Machine-learning estimates, not calculations

BaWO₄(112) [I4₁/a] grown on Sr₄As₂O(001) [I4/mmm]
functional: estimated r2SCAN+rVV10
work of separation: 0.52 J/m^2

ThOTe(001) [P4/nmm] grown on SiSe₂(110) [Ibam]
functional: estimated r2SCAN+rVV10
work of separation: 0.19 J/m^2